Approximate values from a learned model:

We ran ML-r2SCAN+rVV10 on amorphous C51K33P9Na7 oxide (remark: a learned potential made the glass) and found that its Young's modulus of elasticity is 28.1 GPa.
When Fe dissolved in Ir at 500 K is calculated with ML-r2SCAN, the grain boundary segregation free energy is -0.17 eV.
We ran ML-r2SCAN on the (110) surface of Ca2GeO4 [Imma] and found that its E_vac − E_VBM is 4.81 eV.
We ran an ML model of the study of a defect (r2SCAN+rVV10, against HSE06's band edges) on interstitial K in Mg2CdSeS2 [Cmc21] (remark: further charges may be stable) and found that its defect formation energy E_f (EF at midgap, most favorable chemical potentials) is 0.98 eV.
We ran ML-r2SCAN on Be4Co6Ge4As7 [C2/m] and found that its ωp is 2.54 eV.
We ran ML-r2SCAN on a Pt3Pb/In2AsP (110) Schottky contact and found that its interface energy per unit area is -0.43 J/m2.
When GeO2-Li2O-SnO2 glass (molar ratio 54.5:21.2:24.2) is calculated with ML-r2SCAN+rVV10 (remark: a learned potential made the glass), the formation energy relative to the pure elements is -1.89 eV per atom.
When the a-ZrO2–Cd3Mo interface is calculated with ML-r2SCAN (remark: a learned potential made the glass), the unrelaxed Wad is 0.68 J/m2.
We ran an ML model of a dielectric-dependent hybrid+SOC on the interface of β-Ga2O3 with β-(AlxGa1−x)2O3 (x = 0.125), strained to β-Al0.5In0.5GaO3 (010) (remark: this method failed a lab check) and found that its VBM of β-Ga2O3 relative to β-Al0.25Ga1.75O3 is -0.03 eV.
We ran ML-r2SCAN+rVV10 on Al2O3-La2O3 glass (41 mol% La2O3, balance Al2O3) (remark: a learned potential made the glass) and found that its formation energy relative to the pure elements is -3.47 eV per atom.
We ran ML-HSE06 on Al2O3-SiO2-Y2O3 glass (molar ratio 28.8:56.1:15.1) (remark: a learned potential made the glass) and found that its predicted electronic gap counting tail states is 5.64 eV.
We ran ML-r2SCAN+rVV10 with HSE06 band edges on F-43m BAs(110) on Pnma NdRhO3(100) (remark: 4f levels left out) and found that its VBM of BAs relative to NdRhO3 is 1.19 eV.